Approximate values: calculated results with some random noise added.

Result for C on N's site next to a vacancy of N in wurtzite AlN (P63mc), approximate HSE06 level, transition level above valence band (+1/0): 1.14 eV.
The short answer is that the approximate PBE0 binding energy (positive if they attract) (F_O(+1) + Si_Y(-1) → F_O–Si_Y(0)) for a pair made of a Si substitutional on Y and a F substitutional on O in bixbyite Y2O3 is about 1.25 eV.
Approximate r²SCAN predicts the transition level above valence band (-2/-4) for a pair made of a Hf-site vacancy and a Ti substitutional on Hf in monoclinic HfO2 (remark: the host may rearrange around Ti_Hf–v_Hf(-2); Ti_Hf–v_Hf(-4) may not be converged; Ti_Hf–v_Hf can rearrange into a lower defect) to be about 1.21 eV.
Approximate HSE06+SOC predicts the segregation energy from the bulk for the phosphorus impurity occupying silicon site 1 in plane 4, surrounded by 4 Si, at an amorphous Ti0.33Si0.67 contact on silicon (sample 1) to be about -0.9 eV.
Here the unrelaxed work of separation for 1L-PbI2 contacted by Ti (10-10) (remark: the sheet didn't stay whole) is given by approximate r2SCAN+rVV10 as about 3.0 J/m².
Going by approximate r2SCAN+rVV10 with HSE06 band edges, the electron barrier from the lower sheet into the upper for a vertical WTe2/WSeS heterostructure of monolayers should be about 0.56 eV.
Within approximate r2SCAN+rVV10 with HSE06 band edges, the conduction offset (film less substrate) for CuAlS2 (110) (I-42d) on ScTaO4 (110) (P2/c) comes to about 0.33 eV.
As for As for Ge in plane 3 (site 1, with 4 Ge as neighbours) at a contact of amorphous Ti0.50Ge0.50 on Ge, sample 2, the segregation energy from the bulk with approximate HSE06 (VASP, unrelaxed) comes out at -0.36 eV.
Question: For Hf-vacancy-assisted migration of Hf-site Y in polar orthorhombic HfO2 (Pca2_1, -5 charge state) (remark: The r2SCAN search in the smaller supercell gave a path whose top lies 0.7 eV above this path's highest saddle in that same cell; The guest and the vacancy have formal charges of one sign, so they may repel, and be kept together only by the definition), what is the top of the highest hop in which the guest moves in approximate HSE06? Answer: about 1.88 eV.
Entry for Ru migration by the vacancy mechanism in Au (Fm-3m, fcc, on Au's site, paired with a vacancy of Au): approximate r²SCAN migration barrier (in all three dimensions) = about 0.92 eV.
For the binding energy (positive if they attract) (Al_Hf(-1) + Sc_Hf(-1) → Al_Hf–Sc_Hf(-2)) for a pair made of a Sc substitutional on Hf and an Al substitutional on Hf in ordered Hf0.5Zr0.5O2 (Pc, ordered alloy structure), the approximate r²SCAN value is -0.42 eV.
Approximate r²SCAN binding energy (positive if they attract) (Ti_Hf(0) + Y_Hf(0) → Ti_Hf–Y_Hf(0)) for a pair made of an Y substitutional on Hf and a Ti substitutional on Hf in ferroelectric orthorhombic HfO2: about 0.0 eV.
Method: approximate HSE06 (VASP, unrelaxed, spin: True, spin orbit: False); property: shift of the electron barrier; structure: Sb for Si in plane 2 (site 4, with 1 Co and 4 Si as neighbours) at a contact of amorphous Co0.50Si0.50 on Si, sample 2; value: about -0.3 eV.
The value we adopt for the approximate r²SCAN activation energy of diffusion of Zn migration by the vacancy mechanism in Al (Fm-3m, fcc, on Al's site, paired with a vacancy of Al) is 1.0 eV.
